Surrogate-model predictions for real and hypothetical materials (not first-principles results).

compound & space group & functional & ΔE$_{f}$ [eV/atom] \\
\hline
Ru$_{2}$Al & #63 & ML-SCAN & -0.33 \\